Surrogate-model predictions

cubic Pd(111)/tetragonal YSi2(001) stack
functional: estimated r²SCAN+rVV10
separation work: 4 J/m2

P6/mmm TaB2(10-11) on Pnnm PtGe2(110)
functional: estimated r²SCAN+rVV10
separation work: 2.05 J/m2

Pnma Ni2Ge(100) on Pm-3m HoHg(110)
functional: estimated r²SCAN+rVV10
separation work: 2.79 J/m2

TiAl(101) on CaF2(110) (fluorite structure)
functional: estimated r²SCAN+rVV10
remark: this method failed a lab check: a work of adhesion's change between two substrates
ideal work of separation (W_sep): 0.62 J/m2

cubic Cs(110)/cubic ZrB12(100) stack
functional: estimated r²SCAN+rVV10
separation work: 1.26 J/m2

rhombohedral MoB2(10-14)/orthorhombic RuB2(100) stack
functional: estimated r²SCAN+rVV10
separation work: 3.76 J/m2

tetragonal Ba2Nb5O9(001)/cubic GaAs(100) stack
functional: estimated r²SCAN+rVV10
remark: this method failed a lab check: work of separation
separation work: 1.25 J/m2

Pm-3m ZrRu(110) on Fd-3m LuIr2(110)
functional: estimated r²SCAN+rVV10
separation work: 4.29 J/m2